Surrogate-model predictions

| compound | case | functional | binding energy in the neutral charge state [eV] |
|---|---|---|---|
| α-SnO | 1NN complex of the Li-on-Sn substitution with a single Li atom replacing Sn | ML-estimated HSE06 | 0.18 |